Surrogate-model predictions

Pt(111) (Fm$\bar{3}$m)/Mo$_{2}$B(101) (I4/mcm) interface by ML-predicted r2SCAN+rVV10 => work of separation (WoS) 5.07 J m-2
Ta$_{5}$N$_{6}$(0001) (P6$_{3}$/mcm)/Na$_{2}$Te(111) (Fm$\bar{3}$m) interface by ML-predicted r2SCAN+rVV10 (remark: this method failed a lab check: work of separation) => work of separation (WoS) 1.75 J m-2
P4/nmm CuMnAs(100) on P63/mmc Ti2AlC(0001) by ML-predicted r2SCAN+rVV10 => work of separation (WoS) 3.59 J m-2
Ba$_{2}$PCl(0001) (R$\bar{3}$m)/KNdTe$_{2}$(0001) (R$\bar{3}$m) interface by ML-predicted r2SCAN+rVV10 => work of separation (WoS) 0.3 J m-2
Pm-3m LuMg(100) on P-4m2 InGaP2(001) [zincblende (100)] by ML-predicted r2SCAN+rVV10 (remark: this method failed a lab check: work of separation) => work of separation (WoS) 3.04 J m-2
Ta(110) (Im$\bar{3}$m)/MgSe$_{2}$(110) (Pa$\bar{3}$) interface by ML-predicted r2SCAN+rVV10 (remark: this method failed a lab check: work of separation) => work of separation (WoS) 3.04 J m-2
R-3m PdCoO2(01-15) on R-3m Ba2PCl(0001) by ML-predicted r2SCAN+rVV10 (remark: this method failed a lab check: work of separation) => work of separation (WoS) 0.75 J m-2
ScVO$_{4}$(100) (I4$_{1}$/amd)/AgScSe$_{2}$(10$\bar{1}$0) (P$\bar{3}$m1) interface by ML-predicted r2SCAN+rVV10 => work of separation (WoS) 0.45 J m-2
Pm-3m Ti3AlC(111) on Fd-3m LiZn(100) by ML-predicted r2SCAN+rVV10 => work of separation (WoS) 2.46 J m-2
TiRe(110) (Pm$\bar{3}$m)/YZn(110) (Pm$\bar{3}$m) interface by ML-predicted r2SCAN+rVV10 => work of separation (WoS) 3.49 J m-2
LiTl(111) (Pm$\bar{3}$m)/Sb(0001) (R$\bar{3}$m) interface by ML-predicted r2SCAN+rVV10 => work of separation (WoS) 0.72 J m-2
Cu(111) on TiC(110) (rock salt structure) by ML-predicted r2SCAN+rVV10 (remark: this method has passed no lab check, and failed one on pairs that react) => interfacial cleavage energy 3.57 J m-2
R-3m PtCoO2(0001) on Im-3m Ta(100) by ML-predicted r2SCAN+rVV10 => work of separation (WoS) 6.69 J m-2
TaN-terminated Ta$_{2}$N(11$\bar{2}$1) (ε-Fe2N structure)/Cu$_{3}$Au(111) interface by ML-predicted r2SCAN+rVV10 (remark: this method has passed no lab check, and failed one on pairs that react) => interfacial cleavage energy 3.21 J m-2
P4132 Ta3Al2C(100) on Fm-3m Th(110) by ML-predicted r2SCAN+rVV10 => work of separation (WoS) 3.33 J m-2
SiTe$_{2}$(0001) (P$\bar{3}$m1)/Bi$_{2}$Te$_{3}$(0001) (R$\bar{3}$m) interface by ML-predicted r2SCAN+rVV10 (remark: this method failed a lab check: work of separation) => work of separation (WoS) 0.24 J m-2
MoGe$_{2}$(001) (Pnma)/Ti$_{8}$C$_{5}$(0001) (R$\bar{3}$m) interface by ML-predicted r2SCAN+rVV10 => work of separation (WoS) 4.11 J m-2
Pd$_{7}$Se$_{4}$(100) (P2$_{1}$2$_{1}$2)/HoHg(110) (Pm$\bar{3}$m) interface by ML-predicted r2SCAN+rVV10 => work of separation (WoS) 2.89 J m-2
CuAl(001) (C2/m)/Co$_{2}$FeAl(111) (Fm$\bar{3}$m) interface by ML-predicted r2SCAN+rVV10 => work of separation (WoS) 3.93 J m-2
PtSb(10$\bar{1}$0) (P6$_{3}$/mmc)/ZrN(100) (Fm$\bar{3}$m) interface by ML-predicted r2SCAN+rVV10 => work of separation (WoS) 1.44 J m-2
Zr-terminated SrZrO$_{3}$(101) (orthorhombic perovskite structure)/Li(110) interface by ML-predicted r2SCAN+rVV10 (remark: this method failed a lab check: a work of adhesion's change between two substrates) => interfacial cleavage energy 1.13 J m-2
NbPd$_{3}$(112) (I4/mmm)/ZrH$_{2}$(101) (I4/mmm) interface by ML-predicted r2SCAN+rVV10 => work of separation (WoS) 2.87 J m-2
NiSi$_{2}$(111) (Fm$\bar{3}$m)/V(110) (Im$\bar{3}$m) interface by ML-predicted r2SCAN+rVV10 => work of separation (WoS) 3.91 J m-2
HfC(100) (Fm$\bar{3}$m)/Nb$_{3}$Se$_{4}$(10$\bar{1}$0) (P6$_{3}$/m) interface by ML-predicted r2SCAN+rVV10 => work of separation (WoS) 1.56 J m-2